crystal; method; remark; result
InAs0.6875P0.3125/InP, pseudomorphic on GaSb(001); ML-HSE06 + SOC; this method failed a lab check; valence band offset ΔE_v (positive if lower in InP) 0.2 eV
Si0.875Sn0.125/Si0.25Ge0.75, pseudomorphic on Si0.9375Ge0.0625(001); ML-HSE06 + SOC; this method failed a lab check; valence band offset ΔE_v (positive if lower in Si0.25Ge0.75) -0.3 eV
In0.1875Al0.8125As0.125P0.875/AlP, pseudomorphic on GaAs(001); ML-HSE06 + SOC; this method failed a lab check; valence band offset ΔE_v (positive if lower in AlP) 0.1 eV
Al0.875Ga0.125As0.1875P0.6875Sb0.125/Al0.5Ga0.5As0.9375P0.0625, pseudomorphic on GaAs(001); ML-HSE06 + SOC; this method failed a lab check; valence band offset ΔE_v (positive if lower in Al0.5Ga0.5As0.9375P0.0625) -0.2 eV
In0.5625Ga0.4375As0.5625P0.4375/In0.75Ga0.25As0.875P0.125, pseudomorphic on InP(001); ML-HSE06 + SOC; this method failed a lab check; valence band offset ΔE_v (positive if lower in In0.75Ga0.25As0.875P0.125) -0.1 eV
Al0.6875Ga0.3125As0.4375Sb0.5625/Al0.875Ga0.125Sb, pseudomorphic on GaSb(001); ML-HSE06 + SOC; this method failed a lab check; valence band offset ΔE_v (positive if lower in Al0.875Ga0.125Sb) -0.1 eV
AlP0.5Sb0.5/In0.125Ga0.875As0.3125P0.6875 on In0.1875Al0.8125As(001); ML-HSE06 + SOC; this method failed a lab check; valence band offset ΔE_v (positive if lower in In0.125Ga0.875As0.3125P0.6875) 0.1 eV
Zn0.3125Cd0.25Mg0.4375Se/ZnSe0.0625Te0.9375, pseudomorphic on Hg0.25Mg0.75Se(001); ML-HSE06 + SOC; this method failed a lab check; valence band offset ΔE_v (positive if lower in ZnSe0.0625Te0.9375) -1.2 eV
Al0.4375Ga0.5625As/Al0.875Ga0.125As, pseudomorphic on GaAs(110); ML-HSE06 + SOC; this method failed a lab check; valence band offset ΔE_v (positive if lower in Al0.875Ga0.125As) 0.3 eV
In0.6875Ga0.3125As0.6875Sb0.3125/Hg0.375Zn0.625S, pseudomorphic on Si(001); ML-HSE06 + SOC; this method failed a lab check; valence band offset ΔE_v (positive if lower in Hg0.375Zn0.625S) 1.8 eV
Zn0.5Cd0.5Se/Hg0.25Zn0.75Te, pseudomorphic on InP(001); ML-HSE06 + SOC; this method failed a lab check; valence band offset ΔE_v (positive if lower in Hg0.25Zn0.75Te) -1.2 eV
In0.5625Ga0.4375As/Al0.25Ga0.75As0.0625Sb0.9375 on InAs(001); ML-HSE06 + SOC; this method failed a lab check; valence band offset ΔE_v (positive if lower in Al0.25Ga0.75As0.0625Sb0.9375) -0.3 eV
GaAs/GaAs0.0625P0.9375 on GaP(001); ML-HSE06 + SOC; this method failed a lab check; valence band offset ΔE_v (positive if lower in GaAs0.0625P0.9375) 0.7 eV
Al0.3125Ga0.6875As0.25Sb0.75/InP0.0625Sb0.9375, pseudomorphic on InAs(110); ML-HSE06 + SOC; this method failed a lab check; valence band offset ΔE_v (positive if lower in InP0.0625Sb0.9375) -0.5 eV
GaSb/Ga0.4375Al0.5625As0.5Sb0.5, pseudomorphic on GaSb(001); ML-HSE06 + SOC; this method failed a lab check; valence band offset ΔE_v (positive if lower in Ga0.4375Al0.5625As0.5Sb0.5) 0.4 eV
Si0.25Ge0.75/Si0.90625Ge0.09375, pseudomorphic on Ge(110); ML-HSE06 + SOC; this method failed a lab check; valence band offset ΔE_v (positive if lower in Si0.90625Ge0.09375) 0.3 eV